formula & symmetry & case & method & remark & result \\
\hline
monoclinic Ba1 Ge3 O11 Ti2 & C2/m & - & ML-r2SCAN & - & Tr(κ$_L$)/3 of the isotopically pure material at 300 K (BTE, r2SCAN functional) 3.3 W m⁻¹ K⁻¹ \\
tetragonal Ca2 Cd1 O7 Si2(001) slab & P4$_3$22 & from the bulk band edges & ML-HSE06 & - & IP 5.32 eV \\
Ag2ZnSiSe2S2 & C2 & Ag migration by the interstitial mechanism, charge: 1, path: the easiest & ML-r²SCAN on a learned potential's paths & - & diffusion energy barrier 0.10 eV \\
monoclinic NaHSeO$_4$ (sodium hydrogen selenate) & P2$_1$/c & (10$\bar{2}$) surface, from the bulk band edges & ML-HSE06 & - & IP 9.01 eV \\
Ge4S3 & P-31m & (0001) surface & ML-r2SCAN & - & work function Φ 5.14 eV \\
Ti3SiC2 & P63/mmc & (20-21) surface & ML-r2SCAN & - & surface energy γ 2.28 J m⁻² \\
a-Pb$_{67}$As$_{33}$ & - & - & ML-r2SCAN & a learned potential made the glass & static relative permittivity 29.0 \\
orthorhombic Lu1 Si2 Sn1 & Cmcm & - & ML-r2SCAN & - & compression modulus 80 GPa \\
InAs/InP0.5Sb0.5 on InAs(001) & - & - & ML-HSE06 + spin-orbit coupling & this method failed a lab check & band offset VBM(first layer) − VBM(second layer) -0.31 eV \\
amorphous Si75Ir13P12 oxide & - & - & ML-r²SCAN+rVV10 & a learned potential made the glass & mass density 2.83 g/cm^3 \\
tetragonal Au3 Si1 Sr1 & P4/nmm & - & ML-r2SCAN & - & estimated bandgap 0.00 eV \\
GaN/a-ErScO$_3$ interface & - & - & ML-r²SCAN with hybrid band edges & a learned potential made the glass; this method failed a lab check; 4f levels left out & conduction-band offset ΔE$_c$ (insulator minus the semiconductor) 1.55 eV \\
Pt(111) [Fm$\bar{3}$m]/NaBr(100) [Fm$\bar{3}$m] stack & - & - & ML-r²SCAN+rVV10 & this method failed a lab check & work of separation 0.60 J m⁻² \\
hexagonal Cr1 Si1 Ta1 & P$\bar{6}$2m & - & ML-r2SCAN & - & intrinsic resistivity at 300 K 87 micro-ohm cm \\
Ca2RhO2(AlO3) & Pbam & - & ML-r2SCAN & - & hole effective mass m$_p$* 2.81 m₀ \\
Nb2W3Mn4 & P-3m1 & (20-21) surface & ML-r2SCAN & - & surface energy γ 2.69 J m⁻² \\
TaO$_2$(100) [P4$_2$/mnm]/MoS$_2$(0001) [R3m] stack & - & - & ML-r²SCAN+rVV10 & this method failed a lab check & work of separation 0.27 J m⁻² \\
monoclinic B1 Bi1 O8 P2 & C2 & - & ML-HSE06 & - & electronic part of the relative permittivity (ε$_{el}$) 3.10 \\
Ni4ZnGa6Ge2 & R-3m & (0001) surface & ML-RPBE & - & RPBE adsorption energy of OH 0.18 eV \\
trigonal B2 Ge2 O7(0001) slab & P321 & - & ML-r2SCAN & - & surface energy γ 0.49 J m⁻² \\
K3Y2(NH2)9 & R-3c & - & ML-r2SCAN & - & hole effective mass m$_p$* 5.4 m₀ \\
Sc in contact with ZnO(0001) & - & - & ML-r²SCAN with HSE06 band edges & this method failed a lab check & n-type Schottky barrier 0.10 eV \\
tetragonal O6 Os1 Zr2 & P4$_2$/mnm & - & ML-r2SCAN & - & estimated bandgap 0.48 eV \\
trigonal Cs1 F6 Na1 Si1 & P312 & - & ML-PBEsol+U & - & electronic part of the relative permittivity (ε$_{el}$) 1.90 \\